ML-r²SCAN+rVV10 gives Zn(0001) on AlF3(01−12) (rhombohedral trifluoride type) (remark: this method failed a lab check) a work of separation of 0.27 J/m². ML-r²SCAN+rVV10 predicts that Ni(111) on RuSi(110) (caesium chloride structure) (remark: this method failed a lab check) has a work of separation of 4.22 J/m². ML-r²SCAN+rVV10 gives TiAl(101) on TiSi(210) (FeB type) (remark: this method failed a lab check) a work of separation of 3.11 J/m². ML-r²SCAN+rVV10 gives Cu(111) on Ti-ended Ti5Si3(10−11) (Mn5Si3 structure) (remark: this method failed a lab check) a work of separation of 3.29 J/m². ML-r²SCAN+rVV10 predicts that K(110) on SiO2(001) (α-cristobalite structure) (remark: this method failed a lab check) has a work of separation of 1.56 J/m². ML-r²SCAN+rVV10 predicts that Tl(0001) on Pd2Si(11−21) (Fe2P type) (remark: this method failed a lab check) has a work of separation of 1.58 J/m². ML-r²SCAN+rVV10 predicts that Ga(010) on Zr-ended SrZrO3(101) (orthorhombic perovskite type) (remark: this method failed a lab check) has a work of separation of 1.05 J/m². ML-r²SCAN+rVV10 gives Hf(0001) on SiO2(111) (α-cristobalite structure) (remark: this method failed a lab check) a work of separation of 1.91 J/m². ML-r²SCAN+rVV10 predicts that Sb(0001) on Pd2Si(10−11) (Fe2P type) (remark: this method failed a lab check) has a work of separation of 1.15 J/m². ML-r²SCAN+rVV10 gives NiAl(110) on MoC(10−11) (tungsten carbide type) (remark: this method failed a lab check) a work of separation of 3.22 J/m². ML-r²SCAN+rVV10 predicts that Tl(0001) on CaF2(111) (fluorite type) (remark: this method failed a lab check) has a work of separation of 0.28 J/m². ML-r²SCAN+rVV10 gives Rh(001) on Ga-ended Ti2GaC(0001) (211 MAX type) (remark: this method failed a lab check) a work of separation of 4.99 J/m². ML-r²SCAN+rVV10 predicts that Mo(110) on Mo2N(001) (anti-anatase structure) (remark: this method failed a lab check) has a work of separation of 4.41 J/m². ML-r²SCAN+rVV10 predicts that NiAl(110) on Mo-ended Mo3Si(001) (A15 type) (remark: this method failed a lab check) has a work of separation of 3.36 J/m². ML-r²SCAN+rVV10 gives Os(0001) on IrO2(110) (rutile structure) (remark: this method failed a lab check) a work of separation of 2.78 J/m². ML-r²SCAN+rVV10 gives Cu3Au(111) on ZrO2-ended BaZrO3(001) (cubic perovskite type) (remark: this method failed a lab check) a work of separation of 1.04 J/m². ML-r²SCAN+rVV10 gives CuZn(110) on VC(001) (rock salt structure) (remark: this method failed a lab check) a work of separation of 1.95 J/m². ML-r²SCAN+rVV10 gives Rh(111) on LaInO3(010) (orthorhombic perovskite type) (remark: this method failed a lab check) a work of separation of 2.25 J/m². ML-r²SCAN+rVV10 gives Pd(111) on Mo-ended MoB2(0001) (rhombohedral MoB2 type) (remark: this method failed a lab check) a work of separation of 5.12 J/m². ML-r²SCAN+rVV10 gives Be(0001) on NiSi2(110) (fluorite type) (remark: this method failed a lab check) a work of separation of 2.40 J/m². ML-r²SCAN+rVV10 gives Au(001) on Ti-ended Ti2AlC(0001) (211 MAX structure) (remark: this method failed a lab check) a work of separation of 4.57 J/m². ML-r²SCAN+rVV10 gives Bi(0001) on PtCoO2(01−12) (delafossite type) (remark: this method failed a lab check) a work of separation of 0.93 J/m². ML-r²SCAN+rVV10 gives Re(0001) on TiSi2(010) (C49 structure) (remark: this method failed a lab check) a work of separation of 4.30 J/m². ML-r²SCAN+rVV10 predicts that CuZn(110) on MgB-ended MgB2(10−14) (aluminium diboride structure) (remark: this method failed a lab check) has a work of separation of 2.23 J/m². ML-r²SCAN+rVV10 predicts that CuZn(110) on In2O3(110) (bixbyite structure) (remark: this method failed a lab check) has a work of separation of 1.52 J/m². ML-r²SCAN+rVV10 gives Fe(110) on LaOCl(001) (matlockite type) (remark: this method failed a lab check) a work of separation of 0.65 J/m². ML-r²SCAN+rVV10 gives Ir(111) on NbO(110) (niobium monoxide type) (remark: this method failed a lab check) a work of separation of 4.05 J/m². ML-r²SCAN+rVV10 gives Cd(0001) on MoO2(−101) (tugarinovite type) (remark: this method failed a lab check) a work of separation of 0.61 J/m². ML-r²SCAN+rVV10 predicts that Pb(111) on YF3(010) (β-YF3 type) (remark: this method failed a lab check) has a work of separation of 0.26 J/m². ML-r²SCAN+rVV10 gives CuZn(110) on Ti-ended Ti2SnC(0001) (211 MAX type) (remark: this method failed a lab check) a work of separation of 4.01 J/m². ML-r²SCAN+rVV10 gives Na(110) on TeO2(100) (paratellurite type) (remark: this method failed a lab check) a work of separation of 1.87 J/m². ML-r²SCAN+rVV10 predicts that Rh(111) on VN(110) (rock salt type) (remark: this method failed a lab check) has a work of separation of 4.00 J/m².